| crystal | functional | remark | result |
|---|---|---|---|
| MgSe/In0.1875Al0.8125As, (001) orientation, at the in-plane lattice constant of GaAs | ML-HSE06+SOC | this method failed a lab check | ΔEc (In0.1875Al0.8125As relative to MgSe) -0.07 eV |
| In0.0625Al0.875Ga0.0625Sb/In0.4375Al0.5625Sb, (110) orientation, at the in-plane lattice constant of GaSb | ML-HSE06+SOC | this method failed a lab check | ΔEc (In0.4375Al0.5625Sb relative to In0.0625Al0.875Ga0.0625Sb) -0.09 eV |
| Al0.5Ga0.5N/In0.1875Al0.8125N, (0001) orientation, at the in-plane lattice constant of ZnO | ML-HSE06+SOC | this method failed a lab check | ΔEc (In0.1875Al0.8125N relative to Al0.5Ga0.5N) -0.18 eV |
| InAs0.9375Sb0.0625/Hg0.625Cd0.375S0.8125Te0.1875 on GaSb(001) | ML-HSE06+SOC | this method failed a lab check | ΔEc (Hg0.625Cd0.375S0.8125Te0.1875 relative to InAs0.9375Sb0.0625) -0.12 eV |
| GaAs0.3125Sb0.6875/CdS0.5625Se0.4375 on ZnSe(001) | ML-HSE06+SOC | this method failed a lab check | ΔEc (CdS0.5625Se0.4375 relative to GaAs0.3125Sb0.6875) -0.74 eV |
| GaAs0.5Sb0.5/Zn0.5Cd0.5Se on InP(001) | ML-HSE06+SOC | this method failed a lab check | ΔEc (Zn0.5Cd0.5Se relative to GaAs0.5Sb0.5) -0.26 eV |
| Si0.875Sn0.125/Si0.28125Ge0.71875, (001) orientation, at the in-plane lattice constant of Si0.6875Ge0.3125 | ML-HSE06+SOC | this method failed a lab check | ΔEc (Si0.28125Ge0.71875 relative to Si0.875Sn0.125) 0.28 eV |
| CdS0.4375Se0.4375Te0.125/ZnTe on GaSb(001) | ML-HSE06+SOC | this method failed a lab check | ΔEc (ZnTe relative to CdS0.4375Se0.4375Te0.125) 1.28 eV |
| Hg0.5Zn0.5S0.375Se0.625/InAs0.5P0.5, (001) orientation, at the in-plane lattice constant of MgSe | ML-HSE06+SOC | this method failed a lab check | ΔEc (InAs0.5P0.5 relative to Hg0.5Zn0.5S0.375Se0.625) 0.30 eV |
| In0.1875Al0.625Ga0.1875As/Al0.9375Ga0.0625As, (110) orientation, at the in-plane lattice constant of Ge | ML-HSE06+SOC | this method failed a lab check | ΔEc (Al0.9375Ga0.0625As relative to In0.1875Al0.625Ga0.1875As) -0.09 eV |
| Zn0.1875Cd0.8125Se/Al0.5Ga0.5As0.4375Sb0.5625, (001) orientation, at the in-plane lattice constant of In0.25Al0.75As | ML-HSE06+SOC | this method failed a lab check | ΔEc (Al0.5Ga0.5As0.4375Sb0.5625 relative to Zn0.1875Cd0.8125Se) 1.05 eV |
| Cd0.25Mg0.75Se0.75Te0.25/Al0.5Ga0.5Sb, (110) orientation, at the in-plane lattice constant of InAs | ML-HSE06+SOC | this method failed a lab check | ΔEc (Al0.5Ga0.5Sb relative to Cd0.25Mg0.75Se0.75Te0.25) 0.38 eV |
| In0.1875Ga0.8125As/AlAs0.875Sb0.125 on GaAs(110) | ML-HSE06+SOC | this method failed a lab check | ΔEc (AlAs0.875Sb0.125 relative to In0.1875Ga0.8125As) 0.15 eV |
| Si/Si, (001) orientation, at the in-plane lattice constant of GaAs | ML-HSE06+SOC | this method failed a lab check | ΔEc (second layer relative to the first layer) 0.01 eV |
| GaAs0.9375P0.0625/Al0.8125Ga0.1875As, (110) orientation, at the in-plane lattice constant of AlAs | ML-HSE06+SOC | this method failed a lab check | ΔEc (Al0.8125Ga0.1875As relative to GaAs0.9375P0.0625) 0.22 eV |
| Al0.75Ga0.25P/Al0.9375Ga0.0625P, (001) orientation, at the in-plane lattice constant of GaAs | ML-HSE06+SOC | this method failed a lab check | ΔEc (Al0.9375Ga0.0625P relative to Al0.75Ga0.25P) -0.09 eV |